Estimates for ideal, clean interfaces

surrogate r2SCAN+rVV10 run on SrGa4(103) on a hexagonal BN(0001) substrate (remark: this method failed a lab check: work of separation) finished: work of separation = 0.3 J/m²
surrogate r2SCAN+rVV10 run on SrHg(100) on a MnIr(101) substrate finished: work of separation = 2.3 J/m²